Surrogate-model predictions

| formula | symmetry | case | method | remark | result |
|---|---|---|---|---|---|
| wurtzite BeO | - | complex of molybdenum in place of one beryllium atom and an extra, interstitial oxygen atom | surrogate HSE06 | shallow levels aren't counted | (+1/0) level measured from the valence band maximum 3.4 eV |
| Al2O3 | C2/m | tellurium migration by the interstitial mechanism, θ-phase, charge 0 | ML-predicted r2SCAN | - | kinetic barrier to long-range diffusion 0.35 eV |